crystal	theory	remark	work of separation [J/m²]
film of fcc Co(110) on Hg₃O₄(100) [Pbam]	ML-r²SCAN+rVV10	this method failed a lab check	3.37